Estimates for ideal, clean interfaces

When a NbSb2 (001) (C2/m)/LaPt2 (100) (Fd-3m) stack is calculated with ML-r2SCAN+rVV10, the work of interfacial separation is 2.66 J m-2.
When a CdAs2 (100) (I4_122)/ZnSe (111)A (F-43m) stack is calculated with ML-r2SCAN+rVV10, the work of interfacial separation is 0.61 J m-2.
We ran ML-r2SCAN+rVV10 on a V3Sn (100) (Pm-3n)/PbTe (110) (Fm-3m) stack (remark: this method failed a lab check: work of separation) and found that its work of interfacial separation is 1.49 J m-2.
We ran ML-r2SCAN+rVV10 on a CoGe (001) (C2/m)/BiOF (001) (P4/nmm) stack (remark: this method failed a lab check: work of separation) and found that its work of interfacial separation is 1 J m-2.
When P63/mmc Hf(0001) on Ibam Ba2ZnBi2(011) is calculated with ML-r2SCAN+rVV10 (remark: this method failed a lab check: work of separation), the work of interfacial separation is 1.84 J m-2.
When P-3m1 HfTe2(0001) on I4/mmm WSi2(001) is calculated with ML-r2SCAN+rVV10, the work of interfacial separation is 0.7 J m-2.
When a LaCd (100) (Pm-3m)/Cu (111) (Fm-3m) stack is calculated with ML-r2SCAN+rVV10, the work of interfacial separation is 2.56 J m-2.
When a TaSb2 (20-1) (C2/m)/NdTe (100) (Fm-3m) stack is calculated with ML-r2SCAN+rVV10, the work of interfacial separation is 1.17 J m-2.
When P63/mmc Re(10-10) on Fm-3m CdF2(110) is calculated with ML-r2SCAN+rVV10 (remark: this method failed a lab check: work of separation), the work of interfacial separation is 1.64 J m-2.
We ran ML-r2SCAN+rVV10 on a NbB2 (0001) (P6/mmm)/GaN (110) (F-43m) stack (remark: this method failed a lab check: work of separation) and found that its work of interfacial separation is 3.31 J m-2.
We ran ML-r2SCAN+rVV10 on a film of Pt (111) on B-terminated Mo2B (001) (CuAl2 type) (remark: this method has passed no lab check, and failed one on pairs that react) and found that its work of separation (WoS) is 4.65 J m-2.
We ran ML-r2SCAN+rVV10 on a ZrSi2 (001) (Cmcm)/Os (0001) (P6_3/mmc) stack and found that its work of interfacial separation is 4.13 J m-2.